Surrogate-model predictions

At the ML-HSE06 level, a substitutional Cd impurity at the Hf site paired with a substitutional Lu impurity at the Hf site in monoclinic HfO2 (space group P21/c, monoclinic) (remark: shallow levels aren't counted) shows a (−3/−1) thermodynamic transition level above the valence band edge of 1.53 eV.

At the ML-estimated HSE06 level, a substitutional Zn impurity at the Al site paired with a Ni interstitial defect in α-Al2O3 (space group R-3c, rhombohedral) (remark: shallow levels aren't counted) shows a (+1/+2) thermodynamic transition level above the valence band edge of 1.19 eV.